{"compound": "GeHf3O8", "space_group": "I-42m", "system": "Vac_{Hf}^× center, Hf-rich regime", "method": "ML-r2SCAN", "defect formation energy [eV]": 16.12}
{"compound": "Co6W7", "space_group": "R-3m", "system": "Vac_{W}^× center, W-rich regime", "method": "ML-r2SCAN", "defect formation energy [eV]": 2.35}
{"compound": "CuTc3Te4Th8", "space_group": "R-3m", "system": "Vac_{Th}^× center, Th-rich regime", "method": "ML-r2SCAN+rVV10", "defect formation energy [eV]": 3.00}
{"compound": "C2Fe2Y", "space_group": "I4/mmm", "system": "Vac_{Y}^× center, Y-rich regime", "method": "ML-r2SCAN", "defect formation energy [eV]": 4.51}